Machine-learning estimates for possibly hypothetical materials (not first-principles results):

Calculations on C22H16N2O8 (#2) with ML-r²SCAN (remark: without LO-TO splitting) yield a highest optical phonon frequency at Γ of 3309 cm⁻¹.